Estimates, from a fitted model

ML-estimated band-gap energy [eV]:
Nd2O4Sr: 4.9
Y0.92Lu0.08ZnO2: 3.6
In0.25Al0.75Sb: 1.4
Zn0.19Ca0.81Ga2S4: 3.6
tetragonal PbS3Tl4 (P4/ncc): 0.8
orthorhombic Ga2Li2S6Si (Fdd2): 4.1
FeAg0.85Cu0.15Se2: 0.29
BaRb2S4Sn: 3.3